Estimates for ideal, clean interfaces

We ran surrogate r2SCAN+rVV10 on a tetragonal Fe$_2$B(001)/cubic Pb(100) junction and found that its work of separation is 2.25 J/m².
When a tetragonal Ca$_2$ZnN$_2$(001)/cubic MgTe$_2$(100) junction is calculated with surrogate r2SCAN+rVV10, the work of separation is 0.51 J/m².
We ran surrogate r2SCAN+rVV10 on a SiC(100) [F$\bar{4}$3m]/cubic ScPdSb(110) junction and found that its work of separation is 3.51 J/m².
When P63mc CdBr2(0001) [4H polytype] on P-3m1 Ag2BaS2(0001) is calculated with surrogate r2SCAN+rVV10, the work of separation is 0.35 J/m².
We ran surrogate r2SCAN+rVV10 on a cubic Th(111)/cubic BAs(110) junction (remark: this method failed a lab check: work of separation) and found that its work of separation is 2.83 J/m².
We ran surrogate r2SCAN+rVV10 on La(001) deposited on WO$_2$(111) (tugarinovite type) (remark: this method has passed no lab check, and failed one on pairs that react) and found that its work of separation is 2.42 J/m².
We ran surrogate r2SCAN+rVV10 on a rhombohedral Ti$_5$Al$_2$C$_3$(0001)/hexagonal BeO(10$\bar{1}$0) junction (remark: this method failed a lab check: work of separation) and found that its work of separation is 1.81 J/m².
When a cubic Rh$_2$P(100)/tetragonal Ni$_3$P(100) junction is calculated with surrogate r2SCAN+rVV10, the work of separation is 4.13 J/m².
When a tetragonal Hf$_3$Si$_2$(111)/tetragonal NbP(101) junction is calculated with surrogate r2SCAN+rVV10, the work of separation is 3.94 J/m².
We ran surrogate r2SCAN+rVV10 on Cmce Bi2TeO6(010) on I41/a CaMoO4(001) and found that its work of separation is 1.13 J/m².
We ran surrogate r2SCAN+rVV10 on a cubic Cu$_3$Au(111)/cubic Li$_2$Te(110) junction (remark: this method failed a lab check: work of separation) and found that its work of separation is 0.97 J/m².
When a tetragonal MgH$_2$(100)/triclinic Mg$_2$V$_2$O$_7$(001) junction is calculated with surrogate r2SCAN+rVV10, the work of separation is 0.84 J/m².
We ran surrogate r2SCAN+rVV10 on an orthorhombic Hf$_3$AlN(010)/tetragonal Ga$_2$AsP(112) [zincblende (110)] junction (remark: this method failed a lab check: work of separation) and found that its work of separation is 3.05 J/m².
When Ir(111) deposited on TiO$_2$(001) (anatase structure) is calculated with surrogate r2SCAN+rVV10 (remark: this method failed a lab check: a work of adhesion's change between two substrates), the work of separation is 1.34 J/m².
We ran surrogate r2SCAN+rVV10 on a tetragonal MnF$_2$(100)/tetragonal SnO$_2$(100) junction and found that its work of separation is 2.1 J/m².
We ran surrogate r2SCAN+rVV10 on a monoclinic Pt$_3$Si(110)/tetragonal PaAs$_2$(001) junction and found that its work of separation is 2.4 J/m².
We ran surrogate r2SCAN+rVV10 on a hexagonal CdBr$_2$(0001) [4H polytype]/orthorhombic Ca$_3$GeO(110) junction and found that its work of separation is 0.57 J/m².
We ran surrogate r2SCAN+rVV10 on I-42d CuPN2(101) on P42/mnm FeF2(001) and found that its work of separation is 1.23 J/m².
When Fm-3m CoSi2(111) on F-43m GaN(100) is calculated with surrogate r2SCAN+rVV10 (remark: this method failed a lab check: work of separation), the work of separation is 3.82 J/m².
When a tetragonal SrNb$_4$O$_6$(001)/trigonal Ba$_3$MgNb$_2$O$_9$(01$\bar{1}$1) junction is calculated with surrogate r2SCAN+rVV10 (remark: this method failed a lab check: work of separation), the work of separation is 2.96 J/m².
We ran surrogate r2SCAN+rVV10 on a cubic HoNiSb(110)/cubic BP(100) junction and found that its work of separation is 2.4 J/m².
When P4/mbm Ta3B2(100) on I41/amd ZrSiO4(100) is calculated with surrogate r2SCAN+rVV10 (remark: this method failed a lab check: work of separation), the work of separation is 2.11 J/m².
We ran surrogate r2SCAN+rVV10 on an orthorhombic BiTi$_8$O$_7$(010)/tetragonal CuPN$_2$(100) junction (remark: this method failed a lab check: work of separation) and found that its work of separation is 2.54 J/m².
When Pt(111) deposited on Mo-ended SrMoO$_3$(001) (cubic perovskite type) is calculated with surrogate r2SCAN+rVV10 (remark: this method has passed no lab check, and failed one on pairs that react), the work of separation is 2.43 J/m².